Estimated by a model fitted to DFT

When P4/mmm CuAu(001) on Fm-3m Ni(110) is calculated with ML-predicted r²SCAN+rVV10, the work of separation per unit area is 3.93 J/m^2.